# Surrogate-model predictions for known or invented materials (not calculations)

ML-r²SCAN+rVV10 gives LiPd(10-11)/MgSe(100) (remark: this method failed a lab check) a separation work of 1.0 J/m^2.
ML-r2SCAN predicts that monoclinic Pd3Ag2Au4 in C2/m has a plasma energy ħω_p of 5.9 eV.
ML-r2SCAN gives orthorhombic Zr3Cu4Ge4 in Immm (remark: without LO-TO splitting) a highest-frequency Γ mode without LO–TO splitting of 277 1/cm.
ML-r²SCAN+rVV10 with HSE06 band edges gives ZnAl2Se4(001) with a CuBr(110) overlayer, fit 4 a ΔEv (film relative to the substrate) of 0.5 eV.
ML-HSE06 + spin-orbit coupling predicts that the Ga0.0625In0.9375As/In0.625Ga0.375As0.5P0.5 heterojunction, coherently strained to (001)-oriented InP (remark: this method failed a lab check) has a ΔEv (first layer relative to the second layer) of 0.3 eV.
ML-r²SCAN+rVV10 with HSE06 band edges predicts that a native Be interstitial in tetragonal Be2GeS4 in I-42m (remark: further charges may be stable) has a transition level ε(+1/0) measured from the VBM of 2.2 eV.
ML-r²SCAN+rVV10 gives the (22-1) surface of Al3Zn2In3Sn2AsP9 in P2 a surface energy σ of 1.0 J/m^2.
ML-r2SCAN gives Th2NiY in R-3m a bulk elastic modulus of 59 GPa.
ML-r2SCAN predicts that monoclinic Mn3Zn5Co3Rh2O16 in P2_1/c has a predicted band gap of 0.5 eV.
ML-RPBE gives the (110) surface of Sr2Y2Se5 in Cmcm a ΔE_H (RPBE) of 1.1 eV.
ML-r2SCAN gives rhombohedral CaGeS2 in R-3m an average electron effective mass of 0.3 m₀.
ML-HSE06 predicts that a neutral O vacancy in tetragonal BeGe(AsO4)2 in I-4 (O-rich conditions) has a ΔEf of 2.3 eV.